Machine-learning estimates, not calculations

[ML-r2SCAN+rVV10] P-42m AgIn5Se8(001) on I-42d CdGeAs2(100): interface separation energy = 0.5 J m-2
[ML-r2SCAN+rVV10] tetragonal PdHg(101)/monoclinic SrAl4O7(100) junction (remark: this method failed a lab check: work of separation): interface separation energy = 0.57 J m-2
[ML-r2SCAN+rVV10] Pnnm FeAs2(010) on R3c BiAlO3(11-20): interface separation energy = 1.17 J m-2
[ML-r2SCAN+rVV10] Pm-3n Cr3Si(110) on Pm-3m ZrRh3(110): interface separation energy = 5.57 J m-2
[ML-r2SCAN+rVV10] anti-ThCr2Si2-type La2BiO2(101)/rock-salt PaN(100) junction: interface separation energy = 1.69 J m-2
[ML-r2SCAN+rVV10] R-3m TlBiTe2(01-12) on P42/mnm GeO2(100): interface separation energy = 0.52 J m-2
[ML-r2SCAN+rVV10] hexagonal CrSi2(10-10)/cubic FeSi(110) junction: interface separation energy = 4.43 J m-2
[ML-r2SCAN+rVV10] orthorhombic ZrPtGe(101)/rock-salt PaAs(100) junction: interface separation energy = 2.13 J m-2
[ML-r2SCAN+rVV10] P63/mmc Sr(0001) on Pnma PdGe(101): interface separation energy = 2.21 J m-2
[ML-r2SCAN+rVV10] trigonal TiTe2(0001)/antifluorite Rh2P(111) junction: interface separation energy = 1.46 J m-2
[ML-r2SCAN+rVV10] orthorhombic SiSe2(110)/rock-salt MgO(100) junction: interface separation energy = 0.23 J m-2
[ML-r2SCAN+rVV10] cubic Ta3Al2C(100)/triclinic HfZrO4(001) [baddeleyite (001)] junction (remark: this method failed a lab check: work of separation): interface separation energy = 2.49 J m-2